Machine-learning estimates, not calculations

Compound & Theory & Remark & Work of separation W$_{sep}$ [J/m²] \\
\hline
Im$\bar{3}$m K(100) with a Fm$\bar{3}$m LaTe(100) overlayer & ML-r2SCAN+rVV10 & - & 0.31 \\
I$\bar{4}$2m Cu$_{2}$HgGeS$_{4}$(001) with a Pm$\bar{3}$m TmTl(110) overlayer & ML-r2SCAN+rVV10 & this method failed a lab check: work of separation & 2.08 \\
P42/mnm IrO2(110) on I41md TaP(101) & ML-r2SCAN+rVV10 & - & 3.05 \\
Fm$\bar{3}$m InTe(100) with an Im$\bar{3}$m Ir$_{3}$Ge$_{7}$(100) overlayer & ML-r2SCAN+rVV10 & - & 1.13 \\
P4$_{2}$/nmc ZrO$_{2}$(101) with a P6$_{3}$/mmc Ti$_{2}$GaC(0001) overlayer & ML-r2SCAN+rVV10 & this method failed a lab check: work of separation & 2.56 \\
I4/mmm SrO2(001) on F-43m AlAs(100) & ML-r2SCAN+rVV10 & - & 1.37 \\
R$\bar{3}$m NaHoS$_{2}$(10$\bar{1}$1) with a P$\bar{6}$m2 WC(10$\bar{1}$1) overlayer & ML-r2SCAN+rVV10 & this method failed a lab check: work of separation & 1.6 \\
Cr(110)/B-terminated HfB$_{2}$(0001) (aluminium diboride type) interface & ML-r2SCAN+rVV10 & this method has passed no lab check, and failed one on pairs that react & 5.57 \\
Cmc21 Ca3Ti2O7(110) on Cmc21 Si2N2O(110) & ML-r2SCAN+rVV10 & - & 2.37 \\
P63/mmc Ti3AlC2(0001) on Pbcn W2C(010) & ML-r2SCAN+rVV10 & - & 4.97 \\
I41/amd WB(001) on Fm-3m Li2S(110) & ML-r2SCAN+rVV10 & this method failed a lab check: work of separation & 0.91 \\
Fm-3m Co2FeGa(100) on Fd-3m Ge(100) & ML-r2SCAN+rVV10 & this method failed a lab check: work of separation & 3.61 \\
Pnnm OsP$_{2}$(101) with a C2/m AlNbO$_{4}$(001) overlayer & ML-r2SCAN+rVV10 & - & 0.68 \\
Cmcm ScGe(001) on Fm-3m PtIn2(110) & ML-r2SCAN+rVV10 & - & 1.77 \\
Fm$\bar{3}$m Na$_{2}$S(110) with a P4/mbm Mo$_{3}$B$_{2}$(100) overlayer & ML-r2SCAN+rVV10 & this method failed a lab check: work of separation & 1.34 \\
Ag(001)/MoN-terminated MoN(11$\bar{2}$0) (δ-MoN type) interface & ML-r2SCAN+rVV10 & this method has passed no lab check, and failed one on pairs that react & 2.24 \\
Fm$\bar{3}$m LaTe(100) with a Fm$\bar{3}$m Co$_{2}$FeAl(100) overlayer & ML-r2SCAN+rVV10 & - & 2.38 \\
Fm-3m Pd(111) on P63/mmc Ti3AlC2(0001) & ML-r2SCAN+rVV10 & - & 5.64 \\
Pnma SrSnO3(001) on Pbam Bi2Al4O9(010) & ML-r2SCAN+rVV10 & - & 0.64 \\
P6$_{3}$/mmc Lu(0001) with an I4$_{1}$/amd YSi$_{2}$(001) overlayer & ML-r2SCAN+rVV10 & - & 3.03 \\
Fm$\bar{3}$m Yb(100) with a P$\bar{3}$1c Ti$_{3}$O(0001) overlayer & ML-r2SCAN+rVV10 & - & 2.36 \\
Im-3m Cs(100) on Pbcn FeAl3Si2(100) & ML-r2SCAN+rVV10 & - & 0.95 \\
P21/c MoO2(10-1) on Pnma Ir3Si4(100) & ML-r2SCAN+rVV10 & - & 2.13 \\
P$\bar{3}$m1 BaMg$_{2}$Bi$_{2}$(0001) with a R$\bar{3}$m B(10$\bar{1}$1) overlayer & ML-r2SCAN+rVV10 & - & 2.13 \\
Fm-3m YPo(100) on P-3m1 Tm2O2S(01-11) & ML-r2SCAN+rVV10 & this method failed a lab check: work of separation & 1.34 \\
Fd$\bar{3}$m TiW(111) [bcc (111)] with a Pm$\bar{3}$m YbIn(111) overlayer & ML-r2SCAN+rVV10 & - & 2.8 \\
Pnma TiB(001) with a Pm$\bar{3}$m NbO(100) overlayer & ML-r2SCAN+rVV10 & - & 5.87 \\
P$\bar{4}$m2 AlInP$_{2}$(001) [zincblende (100)] with an I4$_{1}$/amd ScVO$_{4}$(101) overlayer & ML-r2SCAN+rVV10 & - & 0.89 \\
Ti(0001)/TiSi$_{2}$(111) (C54 structure) interface & ML-r2SCAN+rVV10 & this method has passed no lab check, and failed one on pairs that react & 3.87 \\
I4/mmm Bi$_{2}$O$_{2}$Te(103) with an I4/mmm NbPd$_{3}$(001) overlayer & ML-r2SCAN+rVV10 & this method failed a lab check: work of separation & 2.54 \\
P6$_{3}$/mmc Zr(10$\bar{1}$0) with a P6$_{3}$/mmc La(0001) overlayer & ML-r2SCAN+rVV10 & - & 2.58 \\
F-43m ZnS(100) on Pm-3m SrTiO3(100) & ML-r2SCAN+rVV10 & - & 1.23 \\